# Output of a DFT surrogate for materials that may not exist (not simulated directly)

- amorphous 77.3ZrO$_2$–22.7P$_2$O$_5$ (mol%): ML-r2SCAN+rVV10 (remark: a learned potential made the glass) mass per unit volume 4.22 g/cm3
- amorphous Si$_{0.45}$Hf$_{0.32}$Al$_{0.23}$O$_{0.754}$N$_{0.754}$: ML-r2SCAN+rVV10 (remark: a learned potential made the glass) mass per unit volume 5.45 g/cm3
- amorphous 46.2TiO$_2$–38.2PbO–15.6Nb$_2$O$_5$ (mol%): ML-r2SCAN+rVV10 (remark: a learned potential made the glass) mass per unit volume 5.76 g/cm3
- amorphous Si$_{0.68}$Mg$_{0.32}$O$_{1.44}$N$_{0.16}$: ML-r2SCAN+rVV10 (remark: a learned potential made the glass) mass per unit volume 2.64 g/cm3